Values estimated by a neural network for materials that may not exist (not simulated directly).

- orthorhombic La₄PdO₈ in No. 65: ML-r²SCAN+U and HSE06 ionic dielectric constant ε_ion 18.0
- CdSbAsO6 in P312: ML-r²SCAN ionic dielectric constant ε_ion 6.9
- monoclinic Cs₃NaIrO₄ in No. 15: ML-r²SCAN and HSE06 ionic dielectric constant ε_ion 6.4
- chalcopyrite-type BeSiP₂: ML-r²SCAN ionic dielectric constant ε_ion 1.20
- monoclinic TiSi₃O₉ in No. 9: ML-r²SCAN+U and HSE06 ionic dielectric constant ε_ion 3.09
- tetragonal Hf₂Ni₂GaBi in No. 122: ML-r²SCAN ionic dielectric constant ε_ion 5.3
- Sr4Zn3F14 in P-62m: ML-r²SCAN ionic dielectric constant ε_ion 9.9
- BaCe3Th2N2O8 in Cmc21: ML-r²SCAN ionic dielectric constant ε_ion 25.0
- monoclinic SrNp(AsO₄)₂ in No. 15: ML-r²SCAN and HSE06 ionic dielectric constant ε_ion 7.9
- AgLu2IrO6 in P2/c: ML-r²SCAN and HSE06 ionic dielectric constant ε_ion 10.5
- monoclinic BaP₃NO₁₁ in No. 14: ML-r²SCAN and HSE06 ionic dielectric constant ε_ion 3.42
- monoclinic HfGe₂O₆ in No. 15: ML-r²SCAN+U and HSE06 ionic dielectric constant ε_ion 5.7
- rhombohedral RbIn₃Cr₂O₈(OH)₆ in No. 166: ML-r²SCAN ionic dielectric constant ε_ion 3.95
- monoclinic La₂WO₆ in No. 15: ML-r²SCAN ionic dielectric constant ε_ion 15.5
- hexagonal AlInH₁₈C₆ in No. 173: ML-r²SCAN ionic dielectric constant ε_ion 0.93
- monoclinic TlH₃PO₃F in No. 14: ML-r²SCAN ionic dielectric constant ε_ion 6.8
- monoclinic K₂RbErAl₂B₄H₂₄ in No. 14: ML-r²SCAN and HSE06 ionic dielectric constant ε_ion 3.82
- Hg3SbTe6Mo3PdRh in P-42m: ML-r²SCAN ionic dielectric constant ε_ion 5.2
- monoclinic MnSb₂S₄ in No. 12: ML-r²SCAN and PBEsol+U ionic dielectric constant ε_ion 18.8
- orthorhombic Y₂Se₂O in No. 63: ML-r²SCAN ionic dielectric constant ε_ion 12.1
- tetragonal AgMgVO₄ in No. 82: ML-r²SCAN ionic dielectric constant ε_ion 3.33
- rhombohedral MgSnF₆ in No. 148: ML-r²SCAN ionic dielectric constant ε_ion 2.71
- monoclinic SrGa₂AgSb₂As₂ in No. 14: ML-r²SCAN and r²SCAN+rVV10 ionic dielectric constant ε_ion 5.6
- monoclinic NaRuGe₂O₆ in No. 15: ML-r²SCAN ionic dielectric constant ε_ion 4.9
- rhombohedral LaLuCu₂O₄ in No. 166: ML-r²SCAN ionic dielectric constant ε_ion 7.5
- monoclinic Ba₂In₂P₃ in No. 12: ML-r²SCAN and r²SCAN+rVV10 ionic dielectric constant ε_ion 8.7
- tetragonal CuAsO₄ in No. 82: ML-r²SCAN ionic dielectric constant ε_ion 3.59
- triclinic YAg₃PdO₄ in No. 1: ML-r²SCAN ionic dielectric constant ε_ion 8.6
- triclinic CaAl₂(P₂O₇)₂ in No. 2: ML-r²SCAN ionic dielectric constant ε_ion 5.5
- cubic SmPS in No. 198: ML-r²SCAN ionic dielectric constant ε_ion 8.1
- orthorhombic Sr₂MgAs₂ in No. 36: ML-r²SCAN and r²SCAN+rVV10 ionic dielectric constant ε_ion 6.1
- monoclinic WGe₂O₆ in No. 15: ML-r²SCAN+U and HSE06 ionic dielectric constant ε_ion 7.2